Surrogate-model predictions

film of fcc Cu(111) on tetragonal Pd4Se(110)
functional: ML-estimated r²SCAN+rVV10
W_sep: 3.3 J/m^2

film of α-MoGe2(001) on WC-type MoP(10-11)
functional: ML-estimated r²SCAN+rVV10
W_sep: 3.5 J/m^2